Estimates, from a fitted model

For each compound: ML-estimated volume per atom V₀ [Å³]; ML-estimated room-temperature thermal conductivity [W/mK]
Ta2CrGe2 | 15.4 4.54
Bi₅Se₅Br [Pmn2₁] | 29 0.479
Cs3Ag2Sn4F23 | 16.8 1.22
ZnPt0.9Ni0.1 | 14.1 121
NiTaC₃O₃ | 15.3 5.3
Al₂KH₈As₂FO₁₂ | 10.2 1.61
Rh₀.₄₅Ru₀.₅₅ | 13.6 90
WH₈C₆O₃ | 10.0 3.14
CdBa₂N₂ | 24 1.73
Ba3Al3S7 [P63mc] | 26 1.34
VPH₄NO₄F [Pna2₁] | 9.5 2.03
HgZr₂H₆INO | 14.6 1.34
Ga₃Ba | 25 10.9
AgW₄BO₁₄ | 13.0 1.75
Au₄Pd₃Al₅Ba₃ | 22 18.3
Cd₃Ga₂Ge₃O₁₂ | 11.4 3.90